According to ML-r²SCAN+rVV10, a (100)-oriented surface of monoclinic Zr$_4$As$_3$ (C2/m) has a surface energy of 1.5 J/m2.